Compound & Space group & System & Functional & Result \\
\hline
tetragonal InHg2AgSe4(100) surface & No. 121 & - & an ML model of the study of adsorption in HSE06+D4 (starting from r2SCAN+rVV10's structures) & adsorption energy of CO by HSE06+D4 -0.22 eV \\
hexagonal IrPrGe(10-11) surface & No. 187 & - & ML-RPBE & adsorption energy of S by RPBE -2.10 eV \\
trigonal V2Ta14Mg7Si(01-11) surface & No. 147 & - & an ML model of the study of adsorption in HSE06 (starting from r2SCAN's structures) & adsorption energy of O by HSE06 -2.75 eV \\
orthorhombic As2O5 (arsenic pentoxide) & No. 59 & (010)-oriented surface & ML-RPBE & adsorption energy of Cl by RPBE 1.50 eV \\